Rh4In2Ti2Ta4Y3 (space group P-4m2)
functional: ML-r2SCAN
resistivity times mean free path: 23.2 ×10⁻¹⁶ Ω m²

YHO2 (space group C2/m), magnesium dopant on a hydrogen site (MgH), under the most favorable growth conditions for the defect
functional: ML-r2SCAN with HSE06 band edges
remark: further charges may be stable
formation energy with Fermi level at valence band top (charge 0): 2.70 eV

PdRu2La5 (space group I4/mcm)
functional: ML-r2SCAN
resistivity times mean free path: 23.9 ×10⁻¹⁶ Ω m²

EuFeTeO6 (space group P-31c)
functional: ML-r2SCAN+U
vibrational free energy (100 K): 65.4 meV/atom

junction between InGaP (In fraction 0.25) and Al0.0625Ga0.9375As0.5625P0.4375, coherently strained to (001)-oriented In0.125Al0.875As
functional: ML-HSE06 + spin-orbit coupling
estimated first layer's gap: 1.72 eV

Ga3In3Ta2Sc4 (space group C2/c)
functional: ML-r2SCAN
cohesive energy with spin-orbit coupling: 4.27 eV/atom

Ba13TePt3W2O27 (space group P-1), at 300 K
functional: ML-r2SCAN
median free path (heat carriers): 12.1 nm

Nb2Sr2O5N (space group P4/nbm)
functional: ML-r2SCAN
remark: probably metallic, and in good metals electrons carry most of the heat
minimum lattice thermal conductivity: 1.59 W/(m K)